1. zinc gallium telluride (ZnGa$_2$Te$_4$) [P$\bar{4}$2m]: ML-r2SCAN shifted to the HSE06 gap+SOC birefringence at a wavelength of 589 nm 0.097
2. La13Bi3O24 [P1]: ML-r2SCAN elastic constant C$_{11}$ 148 GPa
3. Fe$_6$Ir$_{12}$Sb [Im$\bar{3}$]: ML-r2SCAN predicted electronic band gap E$_g$ with SOC included 0.00 eV
4. Ba$_2$N$_4$Si [Pnma]: ML-r2SCAN+SOC spin-orbit-induced spin splitting in the conduction band 0.0 meV
5. CaSr2Mn4Hg2As4 [I4/mmm]: ML-r2SCAN spontaneous magnetization 0.001 T
6. K3RbAlCd4In3Se8 [C2/c]: ML-r2SCAN+SOC spin-splitting parameter α of the conduction band 0.0000 eV Å
7. Ba$_6$PdS$_5$ [C2/m]: ML-r2SCAN+rVV10 T$_D$ 238 K
8. V12CuO14 [P42/ncm]: ML-r2SCAN+U elastic constant C$_{66}$ 83.6 GPa